Estimates, from a fitted model

For each compound: ML-estimated band gap energy [eV]; ML-estimated Debye temperature [kelvin]; ML-estimated static dielectric constant ε_s
Ba2SmAlSe5: 2.5 220 15
Li2MnGe3Se8 (space group Fd-3m, no. 227): 1.6 210 12
KNdGeO4: 5.3 380 12
KSbTe2: 0.50 160 38
BaY0.5Zr0.5O2.95 (space group Pm-3m, no. 221): 4.9 480 39
SnH5CI2.36Br0.64N2: 1.7 150 7.1
Cs4Mn0.1Hg0.9Se4HO0.5: 1.5 110 9
Ag3Te2Rh: 0.18 150 23